A fitted model's guesses for possibly hypothetical materials (not simulated directly).

crystal  theory  shortest interatomic distance across the interface [angstrom]
TiAlN2(001) (P4/mmm) [rock salt (100)] on top of LaRhO3(100) (Pnma)  ML-r2SCAN+rVV10  1.76
HfSiS(001) (P4/nmm) on top of Bi2Se3(0001) (R-3m)  ML-r2SCAN+rVV10  3.41
NiB(010) (Cmcm) on top of NdZn(110) (Pm-3m)  ML-r2SCAN+rVV10  2.33
Si(110) (Fd-3m) on top of BaSnO3(110) (Pm-3m)  ML-r2SCAN+rVV10  1.67
YPt3(100) (Pm-3m) on top of MgSe2(110) (Pa-3)  ML-r2SCAN+rVV10  2.45
Fe3C(110) (Pnma) on top of CdF2(110) (Fm-3m)  ML-r2SCAN+rVV10  1.97
Pm-3m TiRu(110) on P63mc ZnO(11-20)  ML-r2SCAN+rVV10  1.95
Cmcm YSi(010) on Fm-3m CoSi2(111)  ML-r2SCAN+rVV10  2.55
SiTe2(01-11) (P-3m1) on top of ZnSe(110) (F-43m)  ML-r2SCAN+rVV10  2.55
GaTe(20-1) (C2/m) on top of Ca2V2O7(001) (P-1)  ML-r2SCAN+rVV10  3.03
I4/mmm In(110) on Fm-3m Au(100)  ML-r2SCAN+rVV10  2.75
Fm-3m NaBr(100) on P-4m2 CdZnTe2(001) [zincblende (100)], fit 3  ML-r2SCAN+rVV10  2.82
SrS(100) (Fm-3m) on top of Mg4Nb2O9(0001) (P-3c1)  ML-r2SCAN+rVV10  2.40
Pm-3m LuMg(111) on Fm-3m Cu(111), fit 2  ML-r2SCAN+rVV10  2.50
SrO2(001) (I4/mmm) on top of Cu(111) (Fm-3m)  ML-r2SCAN+rVV10  1.97
LaAlO3(110) (Pm-3m) on top of Nb2O5(100) (C2/c)  ML-r2SCAN+rVV10  1.94
P42/mnm IrO2(110) on Fd-3m La2Sn2O7(100)  ML-r2SCAN+rVV10  1.95
Sb2Se3(100) (Pnma) on top of Rb2S(111) (Fm-3m)  ML-r2SCAN+rVV10  3.31
Pm-3m TbMg(100) on I4/mcm TiSb2(110)  ML-r2SCAN+rVV10  2.93
R-3 CaMgC2O6(10-11) on P42/nmc ZrO2(100)  ML-r2SCAN+rVV10  2.10
V2C(010) (Pbcn) on top of Mg4Nb2O9(0001) (P-3c1)  ML-r2SCAN+rVV10  2.02
TaB2(10-11) (P6/mmm) on top of Si(111) (Fd-3m), lattice match 3  ML-r2SCAN+rVV10  2.04
NdCd(100) (Pm-3m) on top of Sr3V2O8(01-15) (R-3m), lattice match 2  ML-r2SCAN+rVV10  2.31
LiO(11-20) (P6_3/mmc) on top of CuInS2(110) (I-42d)  ML-r2SCAN+rVV10  2.11